{"compound": "K2BeTe2O8", "space_group": "P1", "method": "ML-r2SCAN", "low-frequency dielectric constant": 7.0}
{"compound": "Y2ScAlS6", "space_group": "P21/c", "method": "ML-r2SCAN", "low-frequency dielectric constant": 19.7}
{"compound": "C6H5O4N2F", "space_group": "Cm", "method": "ML-r2SCAN", "low-frequency dielectric constant": 4.07}
{"compound": "SrNb2O6", "space_group": "R3m", "method": "ML-r2SCAN", "low-frequency dielectric constant": 58.9}
{"compound": "Ca2PF6", "space_group": "P42/mnm", "method": "ML-r2SCAN+U and HSE06", "low-frequency dielectric constant": 7.3}
{"compound": "Be7Cu8Pb21O36", "space_group": "R3m", "method": "ML-r2SCAN+U and HSE06", "low-frequency dielectric constant": 20.5}
{"compound": "K3Na6BiSb2", "space_group": "Pnma", "method": "ML-HSE06+D3", "low-frequency dielectric constant": 14.5}
{"compound": "germanium ditelluride", "space_group": "P1", "method": "ML-r2SCAN and r2SCAN+rVV10", "low-frequency dielectric constant": 15.1}
{"compound": "SrPbSi2O6", "space_group": "Amm2", "method": "ML-r2SCANh", "low-frequency dielectric constant": 10.5}
{"compound": "MgNiAs2O7", "space_group": "C2", "method": "ML-PBEsol+U", "low-frequency dielectric constant": 10.0}
{"compound": "dicesium cadmium tetrabromide", "space_group": "Pnma", "method": "ML-r2SCAN+U+rVV10 and HSE06", "low-frequency dielectric constant": 6.9}
{"compound": "CsGeTaS5", "space_group": "P-1", "method": "ML-r2SCAN and r2SCAN+rVV10", "low-frequency dielectric constant": 17.1}
{"compound": "Cs2Co2O5", "space_group": "Cmcm", "method": "ML-r2SCAN", "low-frequency dielectric constant": 8.5}
{"compound": "Na7SiAs7Se18", "space_group": "Pc", "method": "ML-r2SCAN and r2SCAN+rVV10", "low-frequency dielectric constant": 10.1}
{"compound": "CaAlSi5O2N7", "space_group": "P1", "method": "ML-r2SCAN", "low-frequency dielectric constant": 10.9}
{"compound": "Al3O4", "space_group": "P21/c", "method": "ML-r2SCAN0", "low-frequency dielectric constant": 8.8}